formula  space group  system  functional  result
Sc$_2$Ge$_3$Si$_2$  Pbam  V$_{\mathrm{Si}}$ (q = 0), silicon-rich environment  ML-r2SCAN  defect formation energy 0.69 eV
BaS$_2$ (barium disulfide)  I4/mcm  (101) facet, from the bulk band edges  ML-r2SCAN  E$_{vac}$ − E$_{VBM}$ 3.95 eV
Au-doped Al at 900 K  -  -  ML-r2SCAN  grain-boundary segregation free energy ΔG$_{seg}$ -0.43 eV
ScYAl$_2$O$_6$  P$\bar{3}$m1  (10$\bar{1}$1) facet  ML-r2SCAN  E$_{surf}$ 1.45 J/m2